| formula | space group | case | functional | remark | result |
|---|---|---|---|---|---|
| In<sub>8</sub>K<sub>2</sub>Ge<sub>2</sub>As<sub>4</sub>S<sub>7</sub> | P2<sub>1</sub>, no. 4 | - | ML-QSGW | - | estimated VBM–CBM gap 2.03 eV |
| ZnCdSe (Zn fraction 0.3125)–Zn<sub>0.5</sub>Cd<sub>0.1875</sub>Mg<sub>0.3125</sub>Te heterointerface on a (001) GaSb substrate | - | - | ML-HSE06 + spin-orbit coupling | this method failed a lab check | conduction band discontinuity ΔE<sub>c</sub> (positive if higher in Zn<sub>0.5</sub>Cd<sub>0.1875</sub>Mg<sub>0.3125</sub>Te) 1.17 eV |
| Pd<sub>3</sub>IrGe<sub>2</sub> | Ibam, no. 72 | - | ML-r2SCAN | - | bulk resistivity at room temperature 24.0 uOhm cm |
| single-layer gallium selenide/nickel disilicide (110) | - | - | ML-r2SCAN+rVV10 with HSE06 band edges | this method failed a lab check | electron Schottky barrier 1.31 eV |
| tetragonal tin monoxide (001)/cubic rubidium chloride (110) interface | - | - | ML-r2SCAN+rVV10 | this method failed a lab check | work of separation 0.19 J m⁻² |
| CeCsBr<sub>5</sub> | P2<sub>1</sub>/c, no. 14 | - | ML-r2SCAN | - | E<sub>f</sub> -1.92 eV/atom |
| amorphous Si49Al35P16 oxide | - | - | ML-r2SCAN | a learned potential made the glass | static relative permittivity 4.62 |
| InGaN (In fraction 0.25)–In<sub>0.125</sub>Al<sub>0.3125</sub>Ga<sub>0.5625</sub>N heterointerface on a (0001) GaN substrate | - | - | ML-HSE06 + spin-orbit coupling | this method failed a lab check | conduction band discontinuity ΔE<sub>c</sub> (positive if higher in In<sub>0.125</sub>Al<sub>0.3125</sub>Ga<sub>0.5625</sub>N) 0.66 eV |
| PdHfLa<sub>2</sub>S<sub>6</sub> | P-1, no. 2 | - | ML-r2SCAN+U | - | electron effective mass m* 0.76 m₀ |
| SnNiEr | Pnma, no. 62 | - | ML-r2SCAN | - | bulk resistivity at room temperature 32.8 uOhm cm |
| Y5VN6 | C2/m | (30-1) surface | ML-r2SCAN | - | surface energy γ 1.03 J m⁻² |
| InCs<sub>3</sub>SbAs | Ima2, no. 46 | Sn on the In site | an ML model of the study of a defect (r2SCAN, against HSE06's band edges) | further charges may be stable | defect formation energy (DFE) with E<sub>F</sub> at the center of the band gap, under defect-favoring growth conditions 0.23 eV |